Calculated results with some random noise added

approximate HSE predicts that an oxygen–indium divacancy (V_O–V_In) in InGaZnO4 (IGZO) in P2/m (long-range-ordered alloy) has a binding energy Eb (> 0 is attractive) for Fermi energy at the conduction band edge of 1.79 eV. approximate HSE predicts that a vacancy–magnesium defect pair (V_B–Mg_B) in h-boron nitride in P6_3/mmc (remark: Mg_B–v_B(-1) has rearranged away from the named sites; Mg_B–v_B can rearrange into a lower defect; v_B can rearrange into a lower defect) has a binding energy Eb (> 0 is attractive) for (Mg_B–V_B) (q = -1) from Mg_B (q = 0) + V_B (q = -1) of 2.89 eV.